Machine-learning estimates, not calculations

Within ML-predicted hybrid DFT (HSE06), K on Ge's site next to interstitial H in diamond-cubic Ge [Fd-3m] (remark: shallow levels aren't counted) is found to have a donor ionization energy (+1/0) of 0.71 eV.
The Mn_Zr–Ca_Zr complex in monoclinic ZrO₂ [P2₁/c, no. 14] was studied in surrogate hybrid DFT (HSE06) (remark: shallow levels aren't counted), where its transition level ε(-3/-4) measured down from the CBM equals 1.83 eV.
Within estimated hybrid DFT (HSE06), the Oᵢ–Ga_C complex in 4H-SiC [P6₃mc, no. 186] (remark: shallow levels aren't counted) is found to have a transition level ε(+2/+1) measured down from the CBM of 2.86 eV.
The Nᵢ–N_O complex in o-HfO₂ [Pca2₁, no. 29] was studied in ML-predicted hybrid DFT (HSE06) (remark: shallow levels aren't counted), where its donor ionization energy (+1/0) equals 3.61 eV.
Within surrogate hybrid DFT (HSE06), the Zn_Al–Mn_Al complex in AlN (remark: shallow levels aren't counted) is found to have a donor ionization energy (+1/0) of 4.5 eV.
Within surrogate hybrid DFT (HSE06), interstitial vanadium neighboring C incorporated on the Mo sublattice in 2H-MoS₂ (remark: shallow levels aren't counted) is found to have a donor ionization energy (+1/0) of 0.91 eV.
Within surrogate hybrid DFT (HSE06), the Zr_In–Li_Ga complex in InGaZnO₄ [P2/m, no. 10] (ordered alloy) (remark: shallow levels aren't counted) is found to have a transition level ε(0/-1) measured down from the CBM of 2.17 eV.
Mo on Ga's site next to a vacancy of Ga in β-Ga2O3 [C2/m] was studied in surrogate hybrid DFT (HSE06) (remark: shallow levels aren't counted), where its transition level ε(+2/+1) measured down from the CBM equals 3.23 eV.
The Liᵢ–P_O complex in alpha-quartz SiO₂ [P3₂21, no. 154] was studied in ML-estimated hybrid DFT (HSE06) (remark: shallow levels aren't counted), where its transition level ε(0/-2) measured down from the CBM equals 0.34 eV.
Within estimated hybrid DFT (HSE06), the V_O–Cl_O complex in bixbyite In₂O₃ [Ia3̄, no. 206] (remark: shallow levels aren't counted) is found to have a transition level ε(+3/+2) measured down from the CBM of 0.33 eV.
Within estimated hybrid DFT (HSE06), Be on Si's site next to interstitial Ni in HfSiO4 [I41/amd] (remark: shallow levels aren't counted) is found to have a donor ionization energy (+1/0) of 5.51 eV.
Within surrogate hybrid DFT (HSE06), the Hᵢ–Na_W complex in tungstenite (WS₂) [P6₃/mmc, no. 194] (remark: shallow levels aren't counted) is found to have a transition level ε(0/-1) measured down from the CBM of 1.21 eV.
Within ML-estimated hybrid DFT (HSE06), the Liᵢ–Zn_Sc complex in cubic Sc₂O₃ [Ia3̄, no. 206] (remark: shallow levels aren't counted) is found to have a transition level ε(0/-2) measured down from the CBM of 0.42 eV.
The N_O–C_Si complex in zircon (ZrSiO₄) was studied in ML-hybrid DFT (HSE06) (remark: shallow levels aren't counted), where its transition level ε(-1/-3) measured down from the CBM equals 0.15 eV.
Within ML-predicted hybrid DFT (HSE06), B on Al's site next to Hf on Al's site in α-Al2O3 [R-3c] (remark: shallow levels aren't counted) is found to have a transition level ε(-2/-3) measured down from the CBM of 0.56 eV.
The Zn_Hf–Al_Hf complex in ordered Hf₀.₅Zr₀.₅O₂ [Pc, no. 7] (ordered alloy) was studied in ML-predicted hybrid DFT (HSE06) (remark: shallow levels aren't counted), where its transition level ε(-3/-5) measured down from the CBM equals 0.06 eV.
Within estimated hybrid DFT (HSE06), interstitial vanadium neighboring interstitial F in Si (remark: shallow levels aren't counted) is found to have a donor ionization energy (+1/0) of 0.47 eV.
Within ML-predicted hybrid DFT (HSE06), the Feᵢ–Be_Ga complex in GaAs (remark: shallow levels aren't counted) is found to have a transition level ε(0/-1) measured down from the CBM of 0.2 eV.